Pt11AlGe24 [P2/m]; ML-r2SCAN meta-GGA; bulk modulus 127 GPa
Au11Co2Mn2 [Fm-3m]; ML-r2SCAN meta-GGA; bulk modulus 142 GPa